Estimates for ideal, clean interfaces

Crystal	Method	Remark	W$_{sep}$ [J/m²]
Pd$_3$Sn (110) deposited on hexaindium heptasulfide (100)	surrogate r2SCAN+rVV10	this method failed a lab check: work of separation	1.78
LaMg$_2$ (111) deposited on potassium chloride (100)	surrogate r2SCAN+rVV10	this method failed a lab check: work of separation	0.27
Im-3m Mo(110) on Pnma AlO2H(100)	surrogate r2SCAN+rVV10	this method failed a lab check: work of separation	0.74
YRh$_2$ (111) deposited on molybdenum (111)	surrogate r2SCAN+rVV10	-	3.73
lithium niobite (0001) deposited on CaPdF$_6$ (11-20)	surrogate r2SCAN+rVV10	-	2.75
vanadium phosphide (10-10) deposited on ZrRu (110)	surrogate r2SCAN+rVV10	-	3.6
ferroelectric orthorhombic hafnium oxide (110) deposited on silver cobalt oxide (0001)	surrogate r2SCAN+rVV10	-	1.26
nickel antimonide (10-10) deposited on ruthenium dioxide (110)	surrogate r2SCAN+rVV10	-	1.15
zirconium (10-10) deposited on MnIr (101)	surrogate r2SCAN+rVV10	-	4.22
iron palladium (001) deposited on TmIn$_3$ (111)	surrogate r2SCAN+rVV10	-	2.85
sodium iodide (110) deposited on BeO$_2$H$_2$ (001)	surrogate r2SCAN+rVV10	-	0.37
ThNi$_2$ (0001) deposited on gallium arsenide (111)A	surrogate r2SCAN+rVV10	this method failed a lab check: work of separation	2.68
BaAg$_2$ (112) deposited on platinum silicide (100)	surrogate r2SCAN+rVV10	-	2.12
iridium (100) deposited on dinickel germanide (100)	surrogate r2SCAN+rVV10	-	4.09
IrGe (011) deposited on zirconium dihydride (101)	surrogate r2SCAN+rVV10	-	2.72
V$_3$Sn (111) deposited on calcium (111)	surrogate r2SCAN+rVV10	-	2.19